Estimates for ideal, clean interfaces

- HfW2(100)/Cu2ZnGeSe4(001) interface: ML-estimated r²SCAN+rVV10 (remark: this method failed a lab check: work of separation) work of separation 3.35 J m⁻²
- AgGaTe2(101)/RbO(011) interface: ML-estimated r²SCAN+rVV10 work of separation 0.31 J m⁻²
- CaAg(111)/V8N(110) interface: ML-estimated r²SCAN+rVV10 work of separation 2.26 J m⁻²
- TbZn(110)/Co2AlSi2(01-11) interface: ML-estimated r²SCAN+rVV10 work of separation 2.76 J m⁻²
- ZrRh3(100)/BaCeO3(010) interface: ML-estimated r²SCAN+rVV10 (remark: this method failed a lab check: work of separation) work of separation 1.84 J m⁻²
- Mg2Si(110)/SrN2O6(110) interface: ML-estimated r²SCAN+rVV10 work of separation 1.56 J m⁻²
- V3Si(111)/MgAl2Se4(0001) interface: ML-estimated r²SCAN+rVV10 (remark: this method failed a lab check: work of separation) work of separation 1.26 J m⁻²
- R-3m Ba3V2O8(01-12) on P4/nmm LaCuOSe(102): ML-estimated r²SCAN+rVV10 work of separation 0.88 J m⁻²
- ScAl3(110)/ThRh3(110) interface: ML-estimated r²SCAN+rVV10 work of separation 5.31 J m⁻²
- Pt(111) on LaGaO3(100) (orthorhombic perovskite structure): ML-estimated r²SCAN+rVV10 (remark: this method failed a lab check: a work of adhesion's change between two substrates) work of separation 1.44 J m⁻²
- P6/mmm ScB2(11-20) on Pnma ZrGe(010): ML-estimated r²SCAN+rVV10 work of separation 3.82 J m⁻²
- TiSi2(001) (Fddd)/BaTiF6(11-20) interface: ML-estimated r²SCAN+rVV10 (remark: this method failed a lab check: work of separation) work of separation 0.69 J m⁻²
- interface between CuZn(110) and HfSi2(111): ML-estimated r²SCAN+rVV10 (remark: this method has passed no lab check, and failed one on pairs that react) work of separation 2.57 J m⁻²
- NiAl(110) on TiSi(001) (FeB structure): ML-estimated r²SCAN+rVV10 (remark: this method has passed no lab check, and failed one on pairs that react) work of separation 2.83 J m⁻²
- Zn(0001)/RbTmO2(0001) interface: ML-estimated r²SCAN+rVV10 (remark: this method failed a lab check: work of separation) work of separation 0.37 J m⁻²
- AuSn4(110)/CaO(100) interface: ML-estimated r²SCAN+rVV10 (remark: this method failed a lab check: work of separation) work of separation 0.81 J m⁻²
- Fe3Al(100)/KCl(100) interface: ML-estimated r²SCAN+rVV10 (remark: this method failed a lab check: work of separation) work of separation 0.5 J m⁻²
- TiB(001)/HfW2(110) interface: ML-estimated r²SCAN+rVV10 work of separation 5.14 J m⁻²
- C2/m TaAs2(20-1) on R-3m MgCN2(01-12): ML-estimated r²SCAN+rVV10 (remark: this method failed a lab check: work of separation) work of separation 0.47 J m⁻²
- BaSnO3(110)/DyCl3(010) interface: ML-estimated r²SCAN+rVV10 work of separation 0.39 J m⁻²
- LuIr2(100)/CuCl(100) interface: ML-estimated r²SCAN+rVV10 (remark: this method failed a lab check: work of separation) work of separation 2.93 J m⁻²
- Mo2N(001)/RbAu(110) interface: ML-estimated r²SCAN+rVV10 (remark: this method failed a lab check: work of separation) work of separation 1.22 J m⁻²
- InSb(100)/BaS(100) interface: ML-estimated r²SCAN+rVV10 work of separation 0.61 J m⁻²
- Sr2Ru3O10(100)/Bi3Se4(0001) interface: ML-estimated r²SCAN+rVV10 work of separation 0.29 J m⁻²
- Pm-3m Fe4N(100) on Cmc21 Bi2GeO5(100): ML-estimated r²SCAN+rVV10 (remark: this method failed a lab check: work of separation) work of separation 3.13 J m⁻²
- Ru2B3(10-11)/Er(10-10) interface: ML-estimated r²SCAN+rVV10 work of separation 4.19 J m⁻²
- interface between La(001) and PbO(001): ML-estimated r²SCAN+rVV10 (remark: this method failed a lab check: a work of adhesion's change between two substrates) work of separation 0.66 J m⁻²
- Mo(110)/Nb3Sn(110) interface: ML-estimated r²SCAN+rVV10 work of separation 5.08 J m⁻²
- Nb(110)/BaTe2(112) interface: ML-estimated r²SCAN+rVV10 (remark: this method failed a lab check: work of separation) work of separation 2.12 J m⁻²
- Fm-3m Rb2Se(111) on R-3c Al2O3(0001): ML-estimated r²SCAN+rVV10 work of separation 0.97 J m⁻²
- Cmcm TaB(010) on I4/mmm Pt2Si(112): ML-estimated r²SCAN+rVV10 work of separation 4.4 J m⁻²
- interface between W(110) and MoN(0001): ML-estimated r²SCAN+rVV10 (remark: this method has passed no lab check, and failed one on pairs that react) work of separation 4.92 J m⁻²